According to ML-r2SCAN+rVV10, HfS₂(0001)/Mo₂N(101) (remark: this method failed a lab check) has a work of interfacial separation of 2.1 J m-2. According to ML-DFT-r2SCAN, BaTb₂O₄ (#62) has a hole effective mass m_p* of 3.2 m₀. According to ML-DFT-HSE06, non-crystalline Ga–Ge–As–Te–Se (6 at.% Ga, 19 at.% Ge, 9 at.% As, 32 at.% Te and 34 at.% Se) (remark: a learned potential made the glass) has an estimated E_gap (excl. tail states) of 1.7 eV. At the ML-r2SCAN+rVV10 level, ordered LuSeI₀.₅Cl₀.₅ (#25) shows a bulk modulus B of 25 GPa. At the ML-HSE06+SOC level, the junction between SiGe (Ge fraction 0.8125) and SiGe (Ge fraction 0.84375) on Si₀.₅₃₁₂₅Ge₀.₄₆₈₇₅(001) (remark: this method failed a lab check) shows a conduction-band edge of Si₀.₁₅₆₂₅Ge₀.₈₄₃₇₅ above that of Si₀.₁₈₇₅Ge₀.₈₁₂₅ of 0.0 eV. At the ML-DFT-r2SCAN level, Li₆NCl₃ (#111) shows an enthalpy of formation of -1.4 eV per atom. According to ML-DFT-r2SCAN, ScHfCoRu (#99) has an estimated band gap E_g of 0.0 eV. According to ML-r2SCAN with HSE06 band edges, antisite sulfur on the platinum sublattice in BeCd₂Pt₆S₉ (#119) (at the defect's most favorable μ limit) (remark: further charges may be stable) has a formation energy for E_F in the middle of the band gap of 1.8 eV.